Properties predicted by machine learning (not first-principles results):

According to ML-r²SCAN+rVV10, tetragonal AsIn2Pb2 in #115 has a heat of formation of -0.02 eV atom⁻¹.